| formula | symmetry | theory | result |
|---|---|---|---|
| VIr5Ga4 | P4/mmm | ML-r²SCAN | MFA critical temperature T_c 336 K |
| Ta4Ti4P3C3O2 | C222 | ML-r²SCAN | spectral position of the reflectivity minimum 459 nm |
| Zr2Co2Ga | C2/c | ML-r²SCAN | ρλ 20.2 ×10⁻¹⁶ Ω m² |
| MgScO(GdO3) | Pmc2_1 | ML-r2SCAN+U | Debye temperature (Θ_D) 537 K |